Estimated by a model fitted to DFT

Cu(111) on an YF<sub>3</sub>(111) (β-YF3 type) substrate; ML-estimated r2SCAN+rVV10 (remark: this method failed a lab check: a work of adhesion's change between two substrates); ideal work of separation (W<sub>sep</sub>) 0.53 J/m^2
film of Pnma CuSbS<sub>2</sub>(100) on C2/m AlNbO<sub>4</sub>(20-1); ML-estimated r2SCAN+rVV10; separation work 0.48 J/m^2
Hf(0001) on TiSi2(111) (C49 structure); ML-estimated r2SCAN+rVV10 (remark: this method has passed no lab check, and failed one on pairs that react); ideal work of separation (W<sub>sep</sub>) 3.79 J/m^2
film of Pbcn Rh<sub>2</sub>S<sub>3</sub>(100) on P-43m Cu<sub>3</sub>TaTe<sub>4</sub>(100); ML-estimated r2SCAN+rVV10; separation work 0.92 J/m^2
film of P-3m1 PtTe<sub>2</sub>(0001) on Pnnm Zr<sub>2</sub>Se(010); ML-estimated r2SCAN+rVV10; separation work 1.75 J/m^2
film of Pnma NdBO<sub>3</sub>(101) on F-43m BeS(100); ML-estimated r2SCAN+rVV10; separation work 1.48 J/m^2
film of P6/mmm SrAg<sub>5</sub>(0001) on I4/mmm MoSi<sub>2</sub>(101); ML-estimated r2SCAN+rVV10; separation work 2.34 J/m^2
film of Im-3m Li(100) on Pm-3n Mo<sub>3</sub>Ge(111); ML-estimated r2SCAN+rVV10; separation work 2.27 J/m^2
film of Fm-3m Al(100) on Pmn2<sub>1</sub> Cu<sub>2</sub>HgSiS<sub>4</sub>(010); ML-estimated r2SCAN+rVV10 (remark: this method failed a lab check: work of separation); separation work 0.79 J/m^2
Ce(001) on a Mo<sub>2</sub>C(101) (ζ-Fe2N type) substrate; ML-estimated r2SCAN+rVV10 (remark: this method has passed no lab check, and failed one on pairs that react); ideal work of separation (W<sub>sep</sub>) 3.97 J/m^2
film of Pnma Sb<sub>2</sub>S<sub>3</sub>(100) on P2<sub>1</sub>/m ZrSe<sub>3</sub>(001); ML-estimated r2SCAN+rVV10; separation work 0.24 J/m^2
film of Cmcm FeAl<sub>6</sub>(001) on Pmn2<sub>1</sub> Cu<sub>2</sub>CdSiS<sub>4</sub>(010); ML-estimated r2SCAN+rVV10 (remark: this method failed a lab check: work of separation); separation work 1.26 J/m^2
film of Fm-3m HfN(100) on P6<sub>3</sub>/mmc Ti<sub>3</sub>AlC<sub>2</sub>(0001); ML-estimated r2SCAN+rVV10; separation work 2.57 J/m^2
film of Pm-3m Cu<sub>3</sub>Au(111) on Pnma Fe<sub>3</sub>C(010); ML-estimated r2SCAN+rVV10; separation work 3.45 J/m^2
film of Pbca HfO<sub>2</sub>(010) on P2/c ScNbO<sub>4</sub>(010); ML-estimated r2SCAN+rVV10; separation work 2.96 J/m^2
film of Pm-3m ScAl<sub>3</sub>(111) on Pnma SrZnO<sub>2</sub>(001); ML-estimated r2SCAN+rVV10 (remark: this method failed a lab check: work of separation); separation work 1.63 J/m^2
Pb(001) on a Ta-terminated TaN(0001) (ε-TaN structure) substrate; ML-estimated r2SCAN+rVV10 (remark: this method has passed no lab check, and failed one on pairs that react); ideal work of separation (W<sub>sep</sub>) 3.02 J/m^2
film of Pbca PdSe<sub>2</sub>(001) on P4<sub>2</sub>/nmc ZrO<sub>2</sub>(001); ML-estimated r2SCAN+rVV10; separation work 0.32 J/m^2
film of Fm-3m Cu(110) on Fd-3m La<sub>2</sub>Hf<sub>2</sub>O<sub>7</sub>(110); ML-estimated r2SCAN+rVV10 (remark: this method failed a lab check: work of separation); separation work 0.89 J/m^2
film of P3<sub>1</sub>21 IrGe<sub>4</sub>(10-11) on Immm Nb<sub>3</sub>B<sub>4</sub>(001); ML-estimated r2SCAN+rVV10; separation work 3.57 J/m^2
film of P6/mmm BaAg<sub>5</sub>(11-21) on Pbca ZnAs(100); ML-estimated r2SCAN+rVV10 (remark: this method failed a lab check: work of separation); separation work 1.31 J/m^2
film of R-3m NaLuS<sub>2</sub>(0001) on Pnma SrCO<sub>3</sub>(001); ML-estimated r2SCAN+rVV10; separation work 0.97 J/m^2
film of Pnma TiB(001) on Pmn2<sub>1</sub> Cu<sub>2</sub>CdGeS<sub>4</sub>(010); ML-estimated r2SCAN+rVV10 (remark: this method failed a lab check: work of separation); separation work 2.73 J/m^2
film of I4/mcm Zr<sub>2</sub>Si(101) on Pnma IrGe(001); ML-estimated r2SCAN+rVV10; separation work 3.97 J/m^2